Estimates, from a fitted model

ML-estimated longitudinal velocity [km s⁻¹]
EuCo0.4Ni1.6As2 | 4.00
FeCo4Pr (No. 191) | 4.62
Sr3Cr2Si3O12 | 7.3
Ti1.12Ir0.98Sb0.45Bi0.45 | 4.47